{"formula": "orthorhombic Nb6Mo4Pd6WF", "sg": "Pmmm", "case": "neutral missing Nb atom (VNb), Nb-rich", "xc": "ML-r2SCAN meta-GGA", "E_form [eV]": 2.4}
{"formula": "rhombohedral Co4Zn", "sg": "R-3m", "case": "(0001) facet", "xc": "ML-RPBE", "RPBE-calculated oxygen adsorption energy ΔE_O* [eV]": 0.3}
{"formula": "monoclinic Th6TeC3S2O3", "sg": "P21", "xc": "ML-HSE06 hybrid DFT", "remark": "without LO-TO splitting", "maximum zone-center phonon frequency (no LO-TO splitting) [cm^-1]": 670}
{"formula": "orthorhombic Ba2BiO2(NbO4)", "sg": "Cmc21", "case": "(100) facet, from the bulk band edges", "xc": "ML-HSE06 hybrid DFT", "IP [eV]": 6.0}
{"formula": "Sr3CaNi8Te4O24", "sg": "R3", "xc": "ML-r²SCAN+U and HSE06", "ε∞": 3.8}
{"formula": "LiTa3O8", "sg": "C2/c", "case": "Ti on Ta's site, in the growth that favours it most", "xc": "ML-r²SCAN with HSE06 band edges", "remark": "further charges may be stable", "energy of defect formation with the Fermi level at the gap centre [eV]": 0.5}
{"formula": "Li3NbS4", "sg": "I41/amd", "case": "(118) surface", "xc": "ML-r2SCAN meta-GGA", "E_surf [J/m^2]": 0.3}
{"formula": "Pd2B/6H-SiC(0001) stack", "xc": "ML-r2SCAN meta-GGA", "interface energy per unit area [J/m^2]": 1.3}
{"formula": "orthorhombic YPd4HgBi", "sg": "Cmmm", "case": "(110) facet", "xc": "ML-DFT-LDA", "E_surf [J/m^2]": 1.1}
{"formula": "Sr2GaMoO6", "sg": "P21/c", "xc": "ML-r²SCAN+U", "shear modulus μ [GPa]": 80}
{"formula": "film of cubic RbI(100) on trigonal Si3N4(10-10)", "xc": "ML-r²SCAN+rVV10 with HSE06 band edges", "valence-band offset (RbI minus Si3N4) [eV]": 0.0}
{"formula": "orthorhombic CaSr3Ir2", "sg": "Ibam", "xc": "ML-r2SCAN meta-GGA", "shear modulus μ [GPa]": 16}